Surrogate-model predictions

Ti5Si3(10-11)/Ba2ZnSb2(011) stack by ML-estimated r2SCAN+rVV10 (remark: this method failed a lab check: work of separation) -> interfacial work of separation 1.99 J m-2
Al(111)/V(111) stack by ML-estimated r2SCAN+rVV10 -> interfacial work of separation 4.03 J m-2
Hf2Ge(101)/NdHg(100) stack by ML-estimated r2SCAN+rVV10 -> interfacial work of separation 2.53 J m-2
BaCu2O2(001)/LaYO3(100) stack by ML-estimated r2SCAN+rVV10 -> interfacial work of separation 1.14 J m-2
Cmcm Fe3Al2Si4(021) on P-3m1 ZrTe2(0001) by ML-estimated r2SCAN+rVV10 -> interfacial work of separation 0.84 J m-2
WC(11-20)/Al4C3(0001) stack by ML-estimated r2SCAN+rVV10 (remark: this method failed a lab check: work of separation) -> interfacial work of separation 2.56 J m-2
Pb(100)/TaSi2(10-11) stack by ML-estimated r2SCAN+rVV10 -> interfacial work of separation 1.59 J m-2
LuMg(110)/TlCl(100) stack by ML-estimated r2SCAN+rVV10 (remark: this method failed a lab check: work of separation) -> interfacial work of separation 0.55 J m-2
ZrW2(110)/Al(111) stack by ML-estimated r2SCAN+rVV10 -> interfacial work of separation 4.26 J m-2
P42/m PdS(001) on F-43m HfPdSn(100) by ML-estimated r2SCAN+rVV10 -> interfacial work of separation 2.74 J m-2
HoS(100)/PdCu3(100) stack by ML-estimated r2SCAN+rVV10 -> interfacial work of separation 2.04 J m-2
Be(0001) on BiOCl(001) (matlockite structure) by ML-estimated r2SCAN+rVV10 (remark: this method failed a lab check: a work of adhesion's change between two substrates) -> interfacial work of separation 0.21 J m-2
P-3m1 Ta2C(0001) on P-6m2 NbN(10-11) by ML-estimated r2SCAN+rVV10 -> interfacial work of separation 4.62 J m-2
VN(100)/InGaAs2(001) [zincblende (100)] stack by ML-estimated r2SCAN+rVV10 (remark: this method failed a lab check: work of separation) -> interfacial work of separation 1.18 J m-2
Ta5B6(111)/Re(10-10) stack by ML-estimated r2SCAN+rVV10 -> interfacial work of separation 5.02 J m-2
Co2Si(001)/Ca4Sb2O(001) stack by ML-estimated r2SCAN+rVV10 (remark: this method failed a lab check: work of separation) -> interfacial work of separation 1.58 J m-2
LaSn3(100)/KI(110) stack by ML-estimated r2SCAN+rVV10 (remark: this method failed a lab check: work of separation) -> interfacial work of separation 0.37 J m-2
V2AlC(0001)/Mg2GeO4(111) stack by ML-estimated r2SCAN+rVV10 (remark: this method failed a lab check: work of separation) -> interfacial work of separation 3.85 J m-2
In(001)/KErTe2(10-14) stack by ML-estimated r2SCAN+rVV10 (remark: this method failed a lab check: work of separation) -> interfacial work of separation 0.5 J m-2
SrTiO3(110)/NaBr(100) stack by ML-estimated r2SCAN+rVV10 -> interfacial work of separation 0.41 J m-2
ZnTe(111)B/AlSb(111)B stack by ML-estimated r2SCAN+rVV10 -> interfacial work of separation 0.82 J m-2
Te(10-10)/MnS(100) stack by ML-estimated r2SCAN+rVV10 -> interfacial work of separation 0.44 J m-2
Fm-3m Th(100) on P21/c HfO2(10-1) by ML-estimated r2SCAN+rVV10 (remark: this method failed a lab check: work of separation) -> interfacial work of separation 1.59 J m-2
Ta2Se(001)/RbTmO2(10-11) stack by ML-estimated r2SCAN+rVV10 (remark: this method failed a lab check: work of separation) -> interfacial work of separation 0.29 J m-2
Hf5Te4(110)/TaP(001) stack by ML-estimated r2SCAN+rVV10 -> interfacial work of separation 2.59 J m-2
Ga(010)/MnP-structured PtSi(011) interface by ML-estimated r2SCAN+rVV10 (remark: this method has passed no lab check, and failed one on pairs that react) -> interfacial work of separation 2.09 J m-2
KBr(100)/ZnF2(110) stack by ML-estimated r2SCAN+rVV10 -> interfacial work of separation 0.39 J m-2
InTe(100)/Pt(110) stack by ML-estimated r2SCAN+rVV10 -> interfacial work of separation 2.46 J m-2
P-3m1 HfS2(0001) on P63/mmc Li3As(0001) by ML-estimated r2SCAN+rVV10 -> interfacial work of separation 0.48 J m-2
Nb(110)/X1 oxyorthosilicate-structured La2SiO5(−101) interface by ML-estimated r2SCAN+rVV10 (remark: this method failed a lab check: a work of adhesion's change between two substrates) -> interfacial work of separation 1.42 J m-2
PbZrO3(011)/CaH2(001) stack by ML-estimated r2SCAN+rVV10 -> interfacial work of separation 1.42 J m-2
Cr(110)/Pd3S(001) stack by ML-estimated r2SCAN+rVV10 -> interfacial work of separation 3.63 J m-2